Learned estimates of DFT results for materials that may not exist (not simulated directly):

Calculations on rhombohedral MnAl8Co4Ir in R-3m with ML-r²SCAN, quasi-harmonic to first order yield a direction-averaged linear expansion coefficient αL(300 K) computed with the r2SCAN functional of 10 10⁻⁶/K. With ML-r²SCAN, quasi-harmonic to first order, we obtain for BaMg7NbIn7O24 in Amm2 a direction-averaged linear expansion coefficient αL(300 K) computed with the r2SCAN functional of 8 10⁻⁶/K. With ML-r²SCAN, quasi-harmonic to first order, we obtain for tetragonal YPtAu2 in I-4m2 a direction-averaged linear expansion coefficient αL(300 K) computed with the r2SCAN functional of 13 10⁻⁶/K. Calculations on cubic Na2HgCdF6 in Fm-3m with ML-r²SCAN, quasi-harmonic to first order yield a direction-averaged linear expansion coefficient αL(300 K) computed with the r2SCAN functional of 17 10⁻⁶/K. Calculations on ZrNi4Hg in C2/m with ML-r2SCAN meta-GGA yield a mean linear CTE at 300 K of 12 10⁻⁶/K. Calculations on K3Cr2Co4As6 in C2/m with ML-r²SCAN, quasi-harmonic to first order yield a direction-averaged linear expansion coefficient αL(300 K) computed with the r2SCAN functional of 18 10⁻⁶/K. Calculations on monoclinic nickel titanium trioxide (NiTiO3) in C2/m with ML-r2SCAN meta-GGA yield a mean linear CTE at 300 K of 7 10⁻⁶/K. With ML-r2SCAN meta-GGA, we obtain for triclinic B28P7H14C16 in P1 a mean linear CTE at 300 K of 6 10⁻⁶/K. With ML-r2SCAN meta-GGA, we obtain for orthorhombic Mg3In2Te6 in Ama2 a mean linear CTE at 300 K of 8 10⁻⁶/K. Calculations on tetragonal Ga2FeSb2P4 in I4mm with ML-r²SCAN+rVV10 yield a mean linear CTE at 300 K of 8 10⁻⁶/K. With ML-r2SCAN meta-GGA, we obtain for trigonal ZnCr3BSb3 in P-3 a mean linear CTE at 300 K of 15 10⁻⁶/K. Calculations on hexagonal UTi4WC5 in P6_3mc with ML-r²SCAN, quasi-harmonic to first order yield a direction-averaged linear expansion coefficient αL(300 K) computed with the r2SCAN functional of 6 10⁻⁶/K. With ML-r²SCAN, quasi-harmonic to first order, we obtain for LaPd3Se4 in Pm-3n a direction-averaged linear expansion coefficient αL(300 K) computed with the r2SCAN functional of 8 10⁻⁶/K. Calculations on cubic Tb3YO6 in Ia-3 with ML-r²SCAN, quasi-harmonic to first order yield a direction-averaged linear expansion coefficient αL(300 K) computed with the r2SCAN functional of 7 10⁻⁶/K. With ML-r²SCAN+rVV10, quasi-harmonic to first order, we obtain for rhombohedral ZrCo3C4 in R-3m a direction-averaged linear expansion coefficient αL(300 K) computed with the r2SCAN functional of 7 10⁻⁶/K. With ML-r2SCAN meta-GGA, we obtain for LaN2 in I4/mmm a mean linear CTE at 300 K of 13 10⁻⁶/K. With ML-r2SCAN meta-GGA, we obtain for orthorhombic LaRhP2 in Cmcm a mean linear CTE at 300 K of 10 10⁻⁶/K. With ML-r²SCAN, quasi-harmonic to first order, we obtain for CuB2O4 in I-42d a direction-averaged linear expansion coefficient αL(300 K) computed with the r2SCAN functional of 4 10⁻⁶/K. With ML-r²SCAN, quasi-harmonic to first order, we obtain for monoclinic Hf5MoN6 in C2/m a direction-averaged linear expansion coefficient αL(300 K) computed with the r2SCAN functional of 7 10⁻⁶/K. Calculations on CaHf2Ta2CoB12 in C2 with ML-r²SCAN, quasi-harmonic to first order yield a direction-averaged linear expansion coefficient αL(300 K) computed with the r2SCAN functional of 6 10⁻⁶/K. With ML-r2SCAN meta-GGA, we obtain for rhombohedral Tl4AgAsSe5 in R32 a mean linear CTE at 300 K of 24 10⁻⁶/K. With ML-r2SCAN meta-GGA, we obtain for Mg8Ni in I4/mmm a mean linear CTE at 300 K of 19 10⁻⁶/K. With ML-r2SCAN meta-GGA, we obtain for orthorhombic SrMgGeO4 in Pnma a mean linear CTE at 300 K of 10 10⁻⁶/K. With ML-r²SCAN, quasi-harmonic to first order, we obtain for monoclinic La2Ga2Pb3 in C2/m a direction-averaged linear expansion coefficient αL(300 K) computed with the r2SCAN functional of 17 10⁻⁶/K.